# Learned estimates of DFT results

Mn3IrAg2In3 (space group P-62m, hexagonal) was studied in ML-r²SCAN, where its Debye temperature equals 250 K.

Ba4Nb4O11 (space group Cmmm, orthorhombic) was studied in ML-r²SCAN, where its Debye temperature equals 491 K.

Ti8Fe2PdAu (space group P6_3/mmc, hexagonal) was studied in ML-r²SCAN, where its Debye temperature equals 358 K.

Within ML-r²SCAN, Ag2Si3Ga3 (space group Immm, orthorhombic) is found to have a Debye temperature of 260 K.

Ba5CeMg2O9 (space group C2, monoclinic) was studied in ML-r²SCAN, where its Debye temperature equals 334 K.

Within ML-r²SCAN, Co2Ni5Sn12Pd4Rh6 (space group P4/nmm) is found to have a Debye temperature of 301 K.

Y3HfFe4 (space group P4/mmm, tetragonal) was studied in ML-r²SCAN, where its Debye temperature equals 253 K.

Within ML-r²SCAN, TiCu2 (space group P4/mmm, tetragonal) is found to have a Debye temperature of 384 K.

Within ML-r²SCAN, Ba3Pd4Sc2 (space group C2/m, monoclinic) is found to have a Debye temperature of 162 K.

Within ML-r²SCAN, BaPdZnY2 (space group P4/nmm, tetragonal) is found to have a Debye temperature of 176 K.

Pd2SB (space group R-3m, rhombohedral) was studied in ML-r²SCAN, where its Debye temperature equals 269 K.

Within ML-r²SCAN, Li2GdMgRh2 (space group Pm) is found to have a Debye temperature of 283 K.

CaMnAlW (space group P4/nmm) was studied in ML-r²SCAN, where its Debye temperature equals 304 K.

Within ML-r²SCAN, Sc8Ti5Ge3Te4P3 (space group R-3m) is found to have a Debye temperature of 420 K.

Zn2NiCu3Ga4 (space group Cmmm, orthorhombic) was studied in ML-r²SCAN, where its Debye temperature equals 317 K.

Within ML-r²SCAN, Pb4Pt4O11 (space group P4/mmm, tetragonal) is found to have a Debye temperature of 253 K.